Surrogate-model predictions

{"compound": "A15 tungsten(110)/Y3TaO7(100) interface", "method": "ML-estimated r²SCAN+rVV10", "remark": "this method failed a lab check: work of separation", "work of separation [J/m²]": 2.5}
{"compound": "iridium oxide (101)/Co2FeGa(111) interface", "method": "ML-estimated r²SCAN+rVV10", "work of separation [J/m²]": 4}
{"compound": "InGaAs2(100) [zincblende (110)]/Cu2CdSiTe4(001) interface", "method": "ML-estimated r²SCAN+rVV10", "work of separation [J/m²]": 0.5}
{"compound": "platinum(110)/VTc(100) interface", "method": "ML-estimated r²SCAN+rVV10", "work of separation [J/m²]": 5.9}
{"compound": "Mo3Te4(10-11)/barium hexafluorogermanate (01-12) interface", "method": "ML-estimated r²SCAN+rVV10", "remark": "this method failed a lab check: work of separation", "work of separation [J/m²]": 0.3}
{"compound": "lead sulfide (110)/lanthanum lutetium oxide (001) interface", "method": "ML-estimated r²SCAN+rVV10", "work of separation [J/m²]": 1.1}
{"compound": "Ba2ZnBi2(010)/boron(01-12) interface", "method": "ML-estimated r²SCAN+rVV10", "work of separation [J/m²]": 1.4}
{"compound": "Fm-3m Ir2P(111) on F-43m ZnS(111)A", "method": "ML-estimated r²SCAN+rVV10", "remark": "this method failed a lab check: work of separation", "work of separation [J/m²]": 1.6}
{"compound": "Fm-3m YB12(111) on Fm-3m ScAs(100)", "method": "ML-estimated r²SCAN+rVV10", "work of separation [J/m²]": 2.2}
{"compound": "Y5Ge3(10-10)/platinum(111) interface", "method": "ML-estimated r²SCAN+rVV10", "work of separation [J/m²]": 4.4}
{"compound": "interface between tantalum(110) and B-terminated tantalum diboride (0001)", "method": "ML-estimated r²SCAN+rVV10", "remark": "this method has passed no lab check, and failed one on pairs that react", "work of separation [J/m²]": 6.3}
{"compound": "nickel monosilicide (001)/palladium monotelluride (10-11) interface", "method": "ML-estimated r²SCAN+rVV10", "work of separation [J/m²]": 2.1}